These calculated values have been blurred a little, so none is exact

Formula, Symmetry, System, Method, Remark, Result
beta-Ga2O3, -, complex of Be in place of one Ga atom and Zn in place of one Ga atom, approximate HSE06, the host may rearrange around Be_Ga–Zn_Ga(+1), "energy lowering upon pairing, Be_Ga(0) + Zn_Ga(+1) → Be_Ga–Zn_Ga(+1) 0.83 eV"
α-Al2O3, R-3c, C occupying one Al site in the first coordination shell of Y substituting for Al, approximate HSE06, -, binding energy (positive if they attract) (between neutral defects) 1.02 eV
alpha-quartz SiO2, P3221, one H atom in an interstitial position and a single Si vacancy on neighbouring sites, approximate HSE06, -, association energy for v_Si(-1) + H_i(+1) → v_Si–H_i(0) 3.65 eV
baddeleyite-type HfO2, -, Mg occupying one Hf site and S occupying one O site on neighbouring sites, approximate HSE06, Mg_Hf–S_O(+6) may not be converged; the host may rearrange around S_O(+6); S_O(+6) may not be converged, binding energy of the complex formed via Mg_Hf(0) + S_O(+6) → Mg_Hf–S_O(+6) 3.43 eV
4H-SiC, -, scandium substituting for silicon next to a vacancy on the silicon site, approximate HSE06, Sc_Si–v_Si(-1) can rearrange into a lower defect; Sc_Si–v_Si can rearrange into a lower defect; v_Si can rearrange into a lower defect, "complex binding energy, Sc_Si(-1) + v_Si(0) → Sc_Si–v_Si(-1) 0.52 eV"
monoclinic ZrO2, -, Sc on Zr's site next to Si on Zr's site, approximate HSE06, some electrons of Sc_Zr–Si_Zr(-2) may be the host's own, binding energy (positive if they attract) (Sc_Zr(-1) + Si_Zr(-1) → Sc_Zr–Si_Zr(-2)) -0.15 eV
zinc-blende GaAs, -, Se_As substitutional defect and the Mg_Ga substitutional defect side by side, approximate HSE06, -, binding energy (Fermi level at the valence band's top) 0.56 eV
wurtzite GaN, -, one P atom in place of a host N atom and an extra N atom between lattice sites side by side, approximate HSE06, P_N–N_i(+3) has rearranged away from the named sites, binding energy of the +3 complex 2.66 eV